# Learned estimates of DFT results for real and hypothetical materials

Crystal & Space group & Functional & Formation energy per atom [eV/atom] \\
\hline
BaLaSb & #139 & ML-DFT (r2SCAN) & -1.07 \\
Zr2Mn2GaCo3 & #65 & ML-DFT (r2SCAN) & -0.27 \\
Cs2Hg3Cl8 & #12 & ML-r2SCAN+rVV10 & -1.33 \\
Mg8Pt2Ge & Immm & ML-DFT (r2SCAN) & -0.47 \\
ScGa4N5 & #173 & ML-DFT (r2SCAN) & -0.85 \\
SrGaTeO6 & #163 & ML-optB86b-vdW & -1.73 \\
CoNiRhPt & #42 & ML-DFT (r2SCAN) & -0.07 \\
RbBS2 & #122 & ML-r2SCANh & -0.91 \\
Ba6LuFe2Sn16Au4 & #44 & ML-DFT (r2SCAN) & -0.48 \\
Si6Ge4SbAs3Pt2 & #32 & ML-r2SCAN+rVV10 & -0.20 \\
Ba4PdGe & #59 & ML-DFT (r2SCAN) & -0.47 \\
ScNb9N10 & #1 & ML-DFT (PBEsol) & -1.40 \\
Ni2RhTe4 & #2 & ML-DFT (r2SCAN) & -0.29 \\
RuPt2P6 & #162 & ML-DFT (r2SCAN) & -0.58 \\
BiGaLa6Te8 & P42/mmc & ML-DFT (r2SCAN) & -1.61 \\
NaCrGe2Te6P & P-1 & ML-r2SCAN+rVV10 & -0.24 \\